crystal & space group & system & functional & remark & result \\
\hline
γ-Ca$_2$GeO$_4$ (010) deposited on M-NdNbO$_4$ (010) & - & - & ML-r²SCAN+rVV10 with HSE06 band edges & 4f levels left out & valence-band offset (film minus the substrate) 0.28 eV \\
TaV3SiTe4 & P63/mmc & - & ML-r²SCAN & - & bulk modulus B 27.2 GPa \\
PtTe$_2$ monolayer supported on Os (10-10) & - & - & ML-r²SCAN+rVV10 & - & energy per unit area to separate the interface into unrelaxed slabs 2.29 J m⁻² \\
tetragonal Y$_2$BiO$_2$ (001)/cubic ScPd$_3$ (100) interface, fit 2 & - & - & ML-r²SCAN+rVV10 & this method failed a lab check & work of separation per unit area 3.28 J m⁻² \\
CeMg$_4$Rh$_2$ & P4$_2$/mnm, no. 136 & - & ML-r²SCAN & - & G 26.6 GPa \\
CoTeO$_3$ & Pnma, no. 62 & - & ML-r²SCAN+U and HSE06 & - & clamped-ion dielectric permittivity ε(∞) 4.89 \\
Sc2Cr3Ni3B4 & P-4 & - & ML-r²SCAN & - & bulk resistivity at room temperature 102 uOhm cm \\
fcc Zn & - & dilute-limit Ti incorporation & ML-r²SCAN & - & solution energy E$_{sol}$ (elemental solute reference) -0.43 eV \\
Zr$_4$ON & P4$_1$22, no. 91 & - & ML-r²SCAN & - & formation energy -1.65 eV atom⁻¹ \\
SiO$_2$–Ta$_2$O$_5$–La$_2$O$_3$ glass (85.7 mol% SiO$_2$, 11.4 mol% Ta$_2$O$_5$, 2.9 mol% La$_2$O$_3$) & - & - & ML-r²SCAN & a learned potential made the glass & per-atom formation energy -2.97 eV atom⁻¹ \\
NbN on AlSb(001) & - & - & ML-r²SCAN & - & interfacial energy γ -0.04 J m⁻² \\
Ba3MgV8H3O21 & I-4 & - & ML-HSE & - & clamped-ion dielectric permittivity ε(∞) 3.69 \\
PbRh$_3$O$_6$ & Cmcm, no. 63 & - & ML-r²SCAN & - & G 39.0 GPa \\
TaV$_2$C & P4/nmm, no. 129 & (100)-oriented surface & ML-r²SCAN & - & E$_{vac}$ − E$_F$ 3.91 eV \\
amorphous Si37Ge11S38Te14 & - & - & ML-r²SCAN+D3 & a learned potential made the glass & per-atom formation energy -0.27 eV atom⁻¹ \\
InScW$_2$ & R-3m, no. 166 & - & ML-r²SCAN+rVV10 & without LO-TO splitting & highest-frequency Γ mode without LO–TO splitting 281 cm^-1 \\